ML estimates (not calculations)

compound, method, remark, φBn [eV]
cubic HfB12(110)/cubic CdF2(111) contact, ML-r²SCAN+rVV10 with HSE06 band edges, this method failed a lab check, 0.22
P-6m2 WN(10-10) on P212121 GeF2(011), ML-r²SCAN+rVV10 with HSE06 band edges, this method failed a lab check, 3.05
cubic ZrIr3(100)/cubic RuS2(100) contact, ML-r²SCAN+rVV10 with HSE06 band edges, this method failed a lab check, 0.18
cubic YB12(110)/tetragonal BaSrTi2O6(100) [perovskite (110)] contact, ML-r²SCAN+rVV10 with HSE06 band edges, this method failed a lab check, 0.12
P63/mmc Pr(0001) on F-43m LuNiSb(110), ML-r²SCAN+rVV10 with HSE06 band edges, this method failed a lab check; 4f levels left out, 0.27
cubic TiN(100)/rhombohedral CuAlO2(01-12) contact, ML-r²SCAN+rVV10 with HSE06 band edges, this method failed a lab check, 0.95
P63/mmc Ho(10-10) on P-3m1 CaMg2Sb2(0001), ML-r²SCAN+rVV10 with HSE06 band edges, this method failed a lab check; 4f levels left out, 0.30
"hexagonal NbB2(11-20)/tetragonal ZnAl2Se4(001) contact, coincidence cell 2", ML-r²SCAN+rVV10 with HSE06 band edges, this method failed a lab check, 1.55
tetragonal PaAs2(001)/monoclinic As2Te3(100) contact, ML-r²SCAN+rVV10 with HSE06 band edges, this method failed a lab check, 0.21
Pm-3m TiTc(110) on P-4m2 InGaP2(001) [zincblende (100)], ML-r²SCAN+rVV10 with HSE06 band edges, this method failed a lab check, 0.84
I4/mmm MoSi2(101) on R-3m B(10-11), ML-r²SCAN+rVV10 with HSE06 band edges, this method failed a lab check, 1.46
monoclinic Pt3Si(10-1)/monoclinic ZnAs2(100) contact, ML-r²SCAN+rVV10 with HSE06 band edges, this method failed a lab check, 0.54
Pm-3m HoTl(110) on P-3m1 MgI2(01-11), ML-r²SCAN+rVV10 with HSE06 band edges, this method failed a lab check; 4f levels left out, 1.15
rhombohedral Ni3S2(10-11)/orthorhombic YF3(111) contact, ML-r²SCAN+rVV10 with HSE06 band edges, this method failed a lab check, 4.15
TaN(11-20) (P-62m)/tetragonal AlInP2(112) [zincblende (110)] contact, ML-r²SCAN+rVV10 with HSE06 band edges, this method failed a lab check, 1.12
P63/mmc Ho(10-10) on R-3c AlF3(01-12), ML-r²SCAN+rVV10 with HSE06 band edges, this method failed a lab check; 4f levels left out, 2.48
trigonal PtSe2(0001)/orthorhombic FeSe2(010) contact, ML-r²SCAN+rVV10 with HSE06 band edges, this method failed a lab check, 1.24
tetragonal BaNb4O6(100)/rhombohedral CdCN2(01-12) contact, ML-r²SCAN+rVV10 with HSE06 band edges, this method failed a lab check, 1.55
Cmcm ZrSi(001) on Pnma Ca2Si(001), ML-r²SCAN+rVV10 with HSE06 band edges, this method failed a lab check, 0.46
cubic TiC(100)/orthorhombic CdP2(100) contact, ML-r²SCAN+rVV10 with HSE06 band edges, this method failed a lab check, 1.32
cubic Pt(100)/orthorhombic Zn2SnO4(010) [spinel (110)] contact, ML-r²SCAN+rVV10 with HSE06 band edges, this method failed a lab check, 0.79
orthorhombic Ti3B4(001)/rhombohedral Bi2Te3(0001) contact, ML-r²SCAN+rVV10 with HSE06 band edges, this method failed a lab check, -0.74
hexagonal TaS2(0001)/tetragonal Ag2ZnSnS4(103) contact, ML-r²SCAN+rVV10 with HSE06 band edges, this method failed a lab check, 0.79
"tetragonal Gd2BiO2(001)/tetragonal SnO2(100) contact, coincidence cell 2", ML-r²SCAN+rVV10 with HSE06 band edges, this method failed a lab check; 4f levels left out, -0.70